Neural-network predictions for possibly hypothetical materials

[ML-DFT (r2SCAN)] CaPdPtGe2 (space group #129): resistivity times mean free path along best axis = 10.5 ×10⁻¹⁶ Ω m²